# Learned estimates of DFT results for real and hypothetical materials (not simulated directly)

ML-r2SCAN run on K2CdSiS4 in C2, no. 5 finished: predicted Eg = 3.29 eV
ML-r2SCAN run on a-Al2O3–crystalline TaTi interface (remark: a learned potential made the glass; this method failed a lab check) finished: effective work function of the metal on the dielectric = 3.81 eV
ML-r2SCAN run on CaY2AgPt2Sn3 in Amm2, no. 38 finished: B0 = 93 GPa
ML-r2SCAN+rVV10 run on Cs2Mg3SnP4 in Ibam, no. 72 finished: effective mass of electrons = 0.53 m₀